Within an ML model of a dielectric-dependent hybrid + spin-orbit coupling, the LaAl₀.₇₅Ga₀.₂₅O₃/BaGeO₃ interface (substrate: BiScO₃(001)) (remark: this method failed a lab check) is found to have an electron barrier from the first layer into the second of -3.6 eV. β-Al0.25In0.25Ga1.5O3/β-Al1.5In0.5O3 on β-Al0.25Ga1.75O3(001) was studied in an ML model of a dielectric-dependent hybrid + spin-orbit coupling (remark: this method failed a lab check), where its electron barrier from the first layer into the second equals 0.8 eV. the β-(In₀.₁₂₅Ga₀.₈₇₅)₂O₃/β-Al₀.₂₅In₀.₂₅Ga₁.₅O₃ interface (substrate: β-AlIn₀.₂₅Ga₀.₇₅O₃(001)) was studied in an ML model of a dielectric-dependent hybrid + spin-orbit coupling (remark: this method failed a lab check), where its electron barrier from the first layer into the second equals 0.2 eV. Within an ML model of a dielectric-dependent hybrid + spin-orbit coupling, the YInO₃/Sr₀.₅Pb₀.₅ZrO₃ interface (substrate: SrHf₀.₇₅Sn₀.₂₅O₃(001)) (remark: this method failed a lab check) is found to have an electron barrier from the first layer into the second of 0.1 eV. Within an ML model of a dielectric-dependent hybrid + spin-orbit coupling, the Ba₀.₅Sr₀.₅Zr₀.₂₅Sn₀.₇₅O₃/LaScO₃ interface (substrate: KTa₀.₂₅Nb₀.₇₅O₃(001)) (remark: this method failed a lab check) is found to have an electron barrier from the first layer into the second of 1.6 eV. the PbTiO₃/PbHf₀.₂₅Ge₀.₇₅O₃ interface (substrate: Sr₀.₅Pb₀.₅Hf₀.₅Sn₀.₅O₃(001)) was studied in an ML model of a dielectric-dependent hybrid + spin-orbit coupling (remark: this method failed a lab check), where its electron barrier from the first layer into the second equals 0.3 eV. the β-Al₀.₂₅In₀.₂₅Ga₁.₅O₃/β-Al₀.₅In₀.₅GaO₃ interface (substrate: β-Al₀.₂₅Ga₁.₇₅O₃(001)) was studied in an ML model of a dielectric-dependent hybrid + spin-orbit coupling (remark: this method failed a lab check), where its electron barrier from the first layer into the second equals -0.1 eV. the β-(Al₀.₃₇₅Ga₀.₆₂₅)₂O₃/β-(Al₀.₆₂₅Ga₀.₃₇₅)₂O₃ interface (substrate: β-Ga₂O₃(001)) was studied in an ML model of a dielectric-dependent hybrid + spin-orbit coupling (remark: this method failed a lab check), where its electron barrier from the first layer into the second equals 0.5 eV.